At the ML-HSE06 with spin–orbit coupling level, the interface of InGaAs (In content 50%) with AlPSb (Sb content 62.5%), (001) orientation, at the in-plane lattice constant of InP (remark: this method failed a lab check) shows an E_c(AlP₀.₃₇₅Sb₀.₆₂₅) - E_c(In₀.₅Ga₀.₅As) of 0.73 eV.
At the ML-HSE06 with spin–orbit coupling level, In0.3125Al0.6875P0.875Sb0.125/In0.3125Ga0.6875As0.3125P0.6875 on GaAs(001) (remark: this method failed a lab check) shows an E_c(In₀.₃₁₂₅Ga₀.₆₈₇₅As₀.₃₁₂₅P₀.₆₈₇₅) - E_c(In₀.₃₁₂₅Al₀.₆₈₇₅P₀.₈₇₅Sb₀.₁₂₅) of 0.02 eV.
At the ML-HSE06 with spin–orbit coupling level, the interface of In₀.₁₈₇₅Al₀.₂₅Ga₀.₅₆₂₅As₀.₃₇₅P₀.₆₂₅ with AlSb, (110) orientation, at the in-plane lattice constant of GaAs (remark: this method failed a lab check) shows an E_c(AlSb) - E_c(In₀.₁₈₇₅Al₀.₂₅Ga₀.₅₆₂₅As₀.₃₇₅P₀.₆₂₅) of -0.46 eV.
According to ML-HSE06 with spin–orbit coupling, the interface of AlGaP (Al content 62.5%) with InAlP (In content 6.25%), (110) orientation, at the in-plane lattice constant of GaAs (remark: this method failed a lab check) has an E_c(In₀.₀₆₂₅Al₀.₉₃₇₅P) - E_c(Al₀.₆₂₅Ga₀.₃₇₅P) of -0.12 eV.